| formula | method | remark | W_sep [J m-2] |
|---|---|---|---|
| In(101) on Nb2C(01−12) (anti-CdI2 structure) | ML-r²SCAN+rVV10 | this method failed a lab check | 2.72 |
| CaF2 (110) with an Au (001) overlayer | ML-r²SCAN+rVV10 | this method failed a lab check | 0.49 |
| C49-type TiSi2 (111) with a Na (110) overlayer | ML-r²SCAN+rVV10 | this method failed a lab check | 1.17 |
| BaSO4 (001) with a Mo (110) overlayer | ML-r²SCAN+rVV10 | this method failed a lab check | 0.62 |